Ba6Ru2SN6 [R-3] by ML-PBEsol+U (remark: without LO-TO splitting) → ω<sub>max</sub>(Γ) 771 cm⁻¹
Bi<sub>2</sub>LiNaPd<sub>4</sub>S<sub>8</sub> [#194] by ML-DFT (r2SCAN) (remark: without LO-TO splitting) → ω<sub>max</sub>(Γ) 379 cm⁻¹
BiKS<sub>2</sub> [#7] by ML-r2SCAN+rVV10 (remark: without LO-TO splitting) → ω<sub>max</sub>(Γ) 281 cm⁻¹
Sr3Sn2O7 [I4/mmm] by ML-DFT (r2SCAN) (remark: without LO-TO splitting) → ω<sub>max</sub>(Γ) 740 cm⁻¹
MgV2N4 [Cmcm] by ML-hybrid DFT (HSE06) (remark: without LO-TO splitting) → ω<sub>max</sub>(Γ) 978 cm⁻¹
AlO<sub>4</sub>V [#220] by ML-DFT (r2SCAN) (remark: without LO-TO splitting) → ω<sub>max</sub>(Γ) 1103 cm⁻¹
GeI<sub>6</sub>Na<sub>2</sub>O<sub>18</sub> [#148] by ML-DFT (r2SCAN) (remark: without LO-TO splitting) → ω<sub>max</sub>(Γ) 828 cm⁻¹
Al<sub>3</sub>Ga<sub>2</sub>Lu<sub>9</sub>O<sub>21</sub> [#141] by ML-DFT (r2SCAN) (remark: without LO-TO splitting) → ω<sub>max</sub>(Γ) 812 cm⁻¹
MoO3 [I41md] by ML-r2SCAN+U (remark: without LO-TO splitting) → ω<sub>max</sub>(Γ) 1023 cm⁻¹
AcKS<sub>2</sub> [#141] by ML-r2SCAN+rVV10 (remark: without LO-TO splitting) → ω<sub>max</sub>(Γ) 232 cm⁻¹
As<sub>2</sub>BaP<sub>2</sub> [#194] by ML-r2SCAN+rVV10 (remark: without LO-TO splitting) → ω<sub>max</sub>(Γ) 411 cm⁻¹
InKPSb<sub>3</sub> [#11] by ML-DFT (r2SCAN) (remark: without LO-TO splitting) → ω<sub>max</sub>(Γ) 303 cm⁻¹